These calculated values have been blurred a little, so none is exact

We ran approximate r²SCAN on sulfur diffusing interstitially in gallium arsenide (GaAs) (space group #216) (zinc-blende, charge state 0) and found that its migration barrier (in all three dimensions) is 0.38 eV.